# Neural-network predictions for known or invented materials (not calculations)

We ran ML-r²SCAN+rVV10 with HSE06 band edges on the VS2/monolayer ZrS3 junction (remark: this method failed a lab check) and found that its electron barrier is 0.95 eV. We ran an ML model of a learned potential on amorphous GeSiTe (atomic ratio Ge:Si:Te = 5:22:73) and found that its density is 4.63 g/cm³. When AlSbSe3 [Cmc21] is calculated with ML-r²SCAN+rVV10 (remark: without LO-TO splitting), the highest zone-center phonon frequency is 407 cm⁻¹. We ran ML-r²SCAN with HSE06 band edges on Cd_Si in Si3N4 [Fd-3m, no. 227] (remark: further charges may be stable) and found that its transition level above valence band (+1/0) is 0.90 eV.